ML-r2SCAN gives GaFe4Co4Re6B3 (space group C2/c) a highest plasma frequency of 2.07 eV.

ML-r2SCAN predicts that cubic CaRh2Sn (space group Fm-3m, #225) has an elastic constant (C44) of 65.6 GPa.

ML-r2SCAN predicts that V_W^{0} in orthorhombic WMoC2 (space group Pmmn, #59) (under tungsten-rich conditions) has a unrelaxed formation energy of 5.2 eV.

ML-r2SCAN predicts that MnO4 (space group I4/mmm) has a reflectance (450 nm) of 22.4 %.